A fitted model's guesses for materials that may not exist (not simulated directly).

We ran ML-r²SCAN on Cd7GaAs3O12F8 [P1] and found that its universal anisotropy index is 0.55.

We ran ML-HSE06 on NaVF6 [P42/mcm] and found that its reflectance below the gap is 0.0387.

We ran ML-r²SCAN on a neutral Zn vacancy in MnZnGe [Fddd] (Zn-rich) and found that its unrelaxed formation energy is 0.86 eV.

When InNi<sub>2</sub>Pd<sub>4</sub>Sb<sub>3</sub> [P-4m2] is calculated with ML-r²SCAN, the permittivity at 633 nm (ε1) is -5.2.